# Predictions of a model fitted to DFT for known or invented materials (not first-principles results)

We ran ML-r2SCAN+rVV10 on a two-layer V₂NiSe₆ slab (remark: this method failed a lab check) and found that its work of separation is 0.365 J/m².
When a two-layer NbOsTe₄ slab is calculated with ML-r2SCAN+rVV10 (remark: this method failed a lab check), the work of separation is 0.374 J/m².
When a two-layer Lu₂S₅ slab is calculated with ML-r2SCAN+rVV10 (remark: this method failed a lab check), the work of separation is 0.388 J/m².
When a two-layer NbOCl₂ slab is calculated with ML-r2SCAN+rVV10 (remark: this method failed a lab check), the work of separation is 0.218 J/m².
We ran ML-r2SCAN+rVV10 on a two-layer SnBi₂Se₄ slab (remark: this method failed a lab check) and found that its work of separation is 0.297 J/m².
We ran ML-r2SCAN+rVV10 on a two-layer SnCdAsBr slab (remark: this method failed a lab check) and found that its work of separation is 0.328 J/m².
We ran ML-r2SCAN+rVV10 on bilayer InTe (remark: this method failed a lab check) and found that its work of separation is 0.229 J/m².
We ran ML-r2SCAN+rVV10 on a two-layer AgAlP₂Se₆ slab (remark: this method failed a lab check) and found that its work of separation is 0.257 J/m².
We ran ML-r2SCAN+rVV10 on bilayer NiAsTe3 (remark: this method failed a lab check) and found that its work of separation is 0.394 J/m².
We ran ML-r2SCAN+rVV10 on a two-layer HfZrSe₆ slab (remark: this method failed a lab check) and found that its work of separation is 0.331 J/m².
We ran ML-r2SCAN+rVV10 on a two-layer InSeBr slab (remark: this method failed a lab check) and found that its work of separation is 0.204 J/m².
We ran ML-r2SCAN+rVV10 on a two-layer VIrS₄ slab (remark: this method failed a lab check) and found that its work of separation is 0.364 J/m².
We ran ML-r2SCAN+rVV10 on bilayer PbBi2S4 (remark: this method failed a lab check) and found that its work of separation is 0.280 J/m².
When bilayer WSe2 (group 160) is calculated with ML-r2SCAN+rVV10 (remark: this method failed a lab check), the work of separation is 0.350 J/m².
We ran ML-r2SCAN+rVV10 on a two-layer CrCuP₂S₆ slab (remark: this method failed a lab check) and found that its work of separation is 0.268 J/m².
When a two-layer TaGa₄O₄F(H₂O)₂ slab is calculated with ML-r2SCAN+rVV10 (remark: this method failed a lab check), the work of separation is 0.499 J/m².
We ran ML-r2SCAN+rVV10 on a two-layer SrHAt slab (remark: this method failed a lab check) and found that its work of separation is 0.255 J/m².
When a two-layer ThCoSe₄ slab is calculated with ML-r2SCAN+rVV10 (remark: this method failed a lab check), the work of separation is 0.403 J/m².
When a two-layer MgIn₂Se₄ slab is calculated with ML-r2SCAN+rVV10 (remark: this method failed a lab check), the work of separation is 0.256 J/m².
We ran ML-r2SCAN+rVV10 on bilayer LiIO2 (remark: this method failed a lab check) and found that its work of separation is 0.415 J/m².
When a two-layer CaHCl slab is calculated with ML-r2SCAN+rVV10 (remark: this method failed a lab check), the work of separation is 0.363 J/m².
When bilayer Pt2SbTe2 is calculated with ML-r2SCAN+rVV10 (remark: this method failed a lab check), the work of separation is 0.559 J/m².
When a two-layer CuSe slab is calculated with ML-r2SCAN+rVV10 (remark: this method failed a lab check), the work of separation is 0.374 J/m².
When bilayer NiSb2Se4 is calculated with ML-r2SCAN+rVV10 (remark: this method failed a lab check), the work of separation is 0.342 J/m².